Estimates, from a fitted model

Each compound, then its ML-estimated highest optical phonon frequency [THz]
Na2Y2Ti3O10 is 25.2
Dy₂Sn₂Se₇ is 6.84
Rb₃FeO₈ is 28.4
BaGaSiSn₂H₉ is 57.8
SiClN is 30.8
FeS₄As₂ is 12.3
HfZnSb₂ is 5.78
Cs2RuC2 is 49.0
Ba2Sb2O7 is 22.9
LiHgSbO₄ is 22.0
SrGeGaH is 34.3
AgO2 is 21.7
ZnSn2I is 5.51
Zn(CrTe₂)₂ is 7.53
Mg₀.₆Ti₁.₄N₂ is 18.5
MnPS0.82Se2.18 is 16.4